Machine-learning estimates, not calculations

compound  method  remark  work per unit area to separate the interface into two free surfaces [J/m^2]
cubic TiIr3(111)/tetragonal NbTe4(111) stack  ML-predicted r2SCAN+rVV10  -  2.66
face-centered cubic Al(100)/orthorhombic AgCuS(010) stack  ML-predicted r2SCAN+rVV10  this method failed a lab check: work of separation  1.66